GaN [P63mc, #186], Si incorporated on the Ga sublattice by ML-r²SCAN with HSE06 band edges (remark: further charges may be stable) => charge-state transition level (+1/0) referenced to the VBM 3.2 eV
Na2Pd3O4 [Immm, #71], N incorporated on the O sublattice by ML-DFT-HSE06 (remark: further charges may be stable) => charge-state transition level (+1/0) referenced to the VBM 0.0 eV
K6Na9Li15As10 [Cmce, #64], Mg incorporated on the Li sublattice by ML-r²SCAN+rVV10 with HSE06 band edges (remark: further charges may be stable) => charge-state transition level (+1/0) referenced to the VBM 1.5 eV
ScAl7N8 [Cm, #8], Al vacancy by ML-r²SCAN with HSE06 band edges (remark: further charges may be stable) => charge-state transition level (+1/0) referenced to the VBM 1.4 eV
Ti4Si3GeO16 [Cmmm], P on Ge's site by ML-DD-RSH-CAM (remark: further charges may be stable) => charge-state transition level (+1/0) referenced to the VBM 3.7 eV
Nb2Ni3O8 [Pbam, #55], N incorporated on the O sublattice by ML-DFT-HSE06 (remark: further charges may be stable) => charge-state transition level (+1/0) referenced to the VBM 0.8 eV
Ba2MgSi2O7 [C2/c, #15], N incorporated on the O sublattice by ML-r²SCAN with HSE06 band edges (remark: further charges may be stable) => charge-state transition level (+1/0) referenced to the VBM 0.9 eV
Li2Pt(IO3)6 [P3, #143], Co incorporated on the Li sublattice by ML-r²SCAN with HSE06 band edges (remark: further charges may be stable) => charge-state transition level (+1/0) referenced to the VBM 2.5 eV
BaTe [Fm-3m], Ho on Ba's site by ML-DFT-HSE06 (remark: further charges may be stable; 4f levels left out) => charge-state transition level (+1/0) referenced to the VBM 2.3 eV
SiC [R3m], S on Si's site by ML-r²SCAN with HSE06 band edges (remark: further charges may be stable) => charge-state transition level (+1/0) referenced to the VBM 2.2 eV
Cd4Te3S [Pmm2, #25], Pd incorporated on the Te sublattice by ML-DFT-HSE06 (remark: further charges may be stable) => charge-state transition level (+1/0) referenced to the VBM 0.3 eV
ZnP2 [P21/c], Te on P's site by ML-DD-RSH-CAM (remark: further charges may be stable) => charge-state transition level (+1/0) referenced to the VBM 0.9 eV
SrLa2O4 [Cmcm], Br on O's site by ML-r²SCAN with HSE06 band edges (remark: further charges may be stable) => charge-state transition level (+1/0) referenced to the VBM 4.2 eV
BaAgScTe3 [P21/m, #11], Sc antisite on the Ba site by ML-r²SCAN+rVV10 with HSE06 band edges (remark: further charges may be stable) => charge-state transition level (+1/0) referenced to the VBM 1.0 eV
Ba4Sb2O9 [P21/c], interstitial Sb by ML-r²SCAN with HSE06 band edges (remark: further charges may be stable) => charge-state transition level (+1/0) referenced to the VBM 3.2 eV
Cd8Se7Te [F-43m], interstitial Se by ML-DFT-HSE06 (remark: further charges may be stable) => charge-state transition level (+1/0) referenced to the VBM 0.3 eV
Ti3NiSb2O11 [P2/m, #10], O vacancy by ML-DD-RSH-CAM (remark: further charges may be stable) => charge-state transition level (+1/0) referenced to the VBM 2.4 eV
Zn4SeS3 [Pmn21, #31], S self-interstitial by ML-r²SCAN+rVV10 with HSE06 band edges (remark: further charges may be stable) => charge-state transition level (+1/0) referenced to the VBM 0.5 eV
LiSbO3 [R-3, #148], Sb vacancy by ML-DFT-HSE06 (remark: further charges may be stable) => charge-state transition level (+1/0) referenced to the VBM 2.2 eV
AgIn5Se8 [P-42m, #111], Sn incorporated on the In sublattice by ML-r²SCAN+rVV10 with HSE06 band edges (remark: further charges may be stable) => charge-state transition level (+1/0) referenced to the VBM 1.1 eV
TaI2Cl2 [Immm, #71], S incorporated on the Cl sublattice by ML-DFT-HSE06 (remark: further charges may be stable) => charge-state transition level (+1/0) referenced to the VBM 0.5 eV
Zn3MgO4 [Pmn21, #31], Tb incorporated on the Mg sublattice by ML-DFT-HSE06 (remark: further charges may be stable; 4f levels left out) => charge-state transition level (+1/0) referenced to the VBM 3.1 eV
Sb(TeO3)F [P21/m], interstitial H by ML-DFT-HSE06 (remark: further charges may be stable) => charge-state transition level (+1/0) referenced to the VBM 2.8 eV
Au3ScO6 [P-1, #2], Cl incorporated on the O sublattice by ML-DFT-HSE06 (remark: further charges may be stable) => charge-state transition level (+1/0) referenced to the VBM 1.7 eV